At the ML-r²SCAN+rVV10 level, Fm-3m PbS(100)/P2_1/c ZrO2(111) (remark: this method failed a lab check) shows a work of separation W_sep of 0.61 J/m².
At the ML-r²SCAN level, the neutral V_N defect in C11H8N2S [P2_1] (nitrogen chemical potential at its upper limit) shows a formation enthalpy of 1.37 eV.
At the ML-HSE06 on a learned potential's paths level, Cu interstitial migration in CuYSe2 [I-42d] (ion charge: 1, path: the easiest) shows a migration barrier Em of 0.10 eV.
According to ML-HSE, Sc4TiO4Se4 [C2/m] has a predicted band gap of 0.54 eV.
According to ML-r²SCAN+rVV10, MoTa2O8 [P2_12_12] has a formation enthalpy of -2.75 eV atom⁻¹.
At the ML-r²SCAN level, Sb6O7(SeO4)2 [R-3] shows an average electron effective mass of 1.85 mₑ.
According to ML-r²SCAN, glassy Ti0.57Si0.23Ta0.2O2.1 (remark: a learned potential made the glass) has a static dielectric constant of 16.8.
At the ML-r²SCAN+rVV10 level, the (-112) surface of C9H17NO2 [P-1] shows a surface energy σ of 0.13 J/m².
At the ML-r²SCAN+rVV10 level, R-3 CaSnO3(01-12)/Fm-3m K2Pt(110) (remark: this method failed a lab check) shows a work of separation W_sep of 1.01 J/m².
According to ML-r²SCAN, the (11-22) surface of Ir3Co2Ru [P-3m1] has a surface energy σ of 2.62 J/m².
At the ML model of the study of adsorption in HSE06 (starting from r²SCAN's structures) level, a (130)-oriented surface of GaAlSeS2 [Cc] shows an E_ads(H) from HSE06 of 0.42 eV.
At the ML-r²SCAN level, the neutral V_N defect in NaB4C2N3 [Cmcm] (nitrogen chemical potential at its upper limit) shows a formation enthalpy of 7.08 eV.
According to ML-r²SCAN+D3, amorphous As26Se37Te37 (remark: a learned potential made the glass) has an energy of formation of 0.06 eV atom⁻¹.
According to ML-HSE06 + SOC, In0.125Ga0.875As/ZnS0.4375Se0.5625 on GaAs(110) (remark: this method failed a lab check) has a valence band offset (In0.125Ga0.875As relative to ZnS0.4375Se0.5625) of 1.18 eV.
According to ML-r²SCAN and r²SCAN+rVV10, TlLaTe2 [R-3m] has an εs of 19.5.
According to ML-r²SCAN with hybrid band edges, a La0.7Y0.3O1.29N0.14/MoS2 monolayer gate stack (remark: a learned potential made the glass; this method failed a lab check) has a conduction band offset (CBO, barrier for electrons) of 3.02 eV.
At the ML-HSE level, a (010)-oriented surface of SrTi2O5 [Pnma] (from the bulk band edges) shows an ionisation energy of 7.10 eV.
According to ML-HSE06 + SOC, GaSb/InAs0.4375P0.5625 on GaSb(001) (remark: this method failed a lab check) has a conduction band offset (InAs0.4375P0.5625 relative to GaSb) of -0.62 eV.
At the ML-HSE level, the P_In defect in ordered In0.75Ga0.25P [P-43m] (remark: further charges may be stable) shows a (+1/0) defect level above the top of the valence band of 1.20 eV.
At the ML-r²SCAN with HSE06 band edges level, the W_Si defect in Fe3Al2Si3 [P-1] (defect formation energy minimized over growth conditions) (remark: further charges may be stable) shows a formation energy for EF in the middle of the band gap of 2.98 eV.
At the ML-r²SCAN+rVV10 with HSE06 band edges level, HfS2 monolayer contacted by TiTe2 (remark: this method failed a lab check) shows an Ec − EF at the interface of 0.29 eV.
At the ML-r²SCAN level, the HfO2–La3Y interface (remark: a learned potential made the glass; this method failed a lab check) shows an effective workfunction Φ_eff of 3.29 eV.
At the ML-r²SCAN on a learned potential's paths level, N diffusion via vacancies in YGa2N3 [Cmc2_1] (ion charge: -3, path: the easiest) shows a migration barrier Em of 1.37 eV.
At the ML-r²SCAN+rVV10 level, Ir(111) on Si-ended La2SiO5(010) (X1 oxyorthosilicate structure) (remark: this method failed a lab check) shows a work of separation W_sep of 1.05 J/m².
At the ML-r²SCAN+rVV10 level, Bi2S2BrCl [Cm] shows an average electron effective mass of 0.35 mₑ.
According to ML-r²SCAN+rVV10, glassy Al0.65Zr0.25Hf0.1O1.675 (remark: a learned potential made the glass) has a Young's modulus (Y) of 151 GPa.
At the ML-r²SCAN level, MgCu2 on GaP(001) shows a γ_int of 0.53 J/m².
At the ML-r²SCAN level, CdMg7In8F40 [P-1] shows a compression modulus of 79 GPa.
At the ML-r²SCAN+rVV10 level, Hg2CdZnSe4 [Pmn2_1] shows a compression modulus of 56 GPa.
According to ML-r²SCAN, Tc-doped Cu at 450 K has a free energy of solute segregation to grain boundaries of -0.30 eV.
At the ML-r²SCAN level, a (110)-oriented surface of ordered Ga0.5Al0.5Te [I4/mcm] shows an ionisation energy of 4.69 eV.
At the ML-r²SCAN+rVV10 level, Fm-3m LuN(100)/Pnma CsPbBr3(010) (remark: this method failed a lab check) shows a work of separation W_sep of 0.71 J/m².